README: all listed values are machine-learned estimates of what the stated method would give and should not be cited as calculations or measurements. Some random noise has been added.

The ML-r2SCAN+rVV10 relaxed separation work (lower of the values for leaving the impurity on the film or on the substrate) for Zr-terminated SrZrO₃ (010) coated with TiN (001), with 11.1 atoms of B per square nanometre at the boundary (remark: this method failed a lab check: a work of adhesion's change between two substrates) is 1.8 J/m².
The ML-HSE06 data give the binding energy of the complex (energy cost of separating the pair) for neutral pair from neutral constituents for a Mn–Au defect pair (Mnᵢ–Auᵢ) in 3C-silicon carbide (F4̄3m, cubic) as 2.5 eV.
The ML-r2SCAN functional places the solute segregation energy (energy with the dopant at its preferred interface site less that with it in the semiconductor) for the Sn-on-Si substitution sitting between the Mo film and the SiGe (001) surface (remark: an idealized interface) at 0.0 eV.
For a complex of one vacancy and one Al and two Se on adjoining lattice sites in diamond cubic Si, the ML-HSE06 total complex binding energy (summed formation energies of the neutral constituents minus that of the neutral cluster) is 6.5 eV.
ML-HSE06 predicts the binding energy (positive if they attract) (between neutral defects) for an Ag–Be defect pair (Ag_Ge–Be_Ge) in α-germanium to be about 0.85 eV.
The table lists the ML-r2SCAN+rVV10 relaxed work of separation for the W (110)-on-α-cristobalite-type SiO₂ (111) interface carrying a sheet density of 4.8e14 H atoms per cm² (remark: this method failed a lab check: a work of adhesion's change between two substrates) as 1.32 J/m².
Property: binding energy (positive if they attract) (between neutral defects); system: a Zn vacancy defect adjacent to B on the Zn site in cubic zinc telluride; ML-HSE06 value: 2.0 eV.
Q: What is the ML-r2SCAN+rVV10 relaxed work of separation (impurity left on the energetically preferred surface) for a film of Ru (0001) on Nb₂O₅ (111) with an amount of S equivalent to 0.38 ML at the interface (remark: this method failed a lab check: a work of adhesion's change between two substrates)? A: 0.4 J/m².
Applied to the Mo_i defect trapped by the vacancy-dopant cluster In4V in Ge, ML-HSE06 gives the trap binding energy (last interstitial only, all species neutral, positive if trapped) as about 1.5 eV.
Turning to the titanium interstitial paired with the nickel interstitial in GaSb (gallium(III) antimonide), the ML-HSE06 pairing energy (neutral defects, > 0 is attractive) amounts to 1.33 eV.
This section concerns the Cl–Ru complex (Cl_i–Ru_i) in diamond-cubic Ge (No. 227), whose binding energy of the complex (energy released on pairing) for neutral defects in ML-HSE06 is 0.5 eV.
For a film of RuAl (110) on β-gallia-type Al₂O₃ (100) with Si at a dose of 1.0e15 cm^-2 at the interface (remark: this method failed a lab check: a work of adhesion's change between two substrates), we find the ML-r2SCAN+rVV10 relaxed work of separation (impurity left on the energetically preferred surface) to be 0.60 J/m².
When the Nb interstitial at the interface between Sn and Si (001) (remark: an idealized interface) is treated with ML-r2SCAN, the dopant segregation energy (best interface site relative to the semiconductor interior, negative if the interface is preferred) is -0.78 eV.
